Machine-learning estimates for known or invented materials:

Ti3AlC2/Si(110), with S segregation by ML-r²SCAN with HSE06 band edges (remark: this method failed a lab check) → hole Schottky barrier 0.81 eV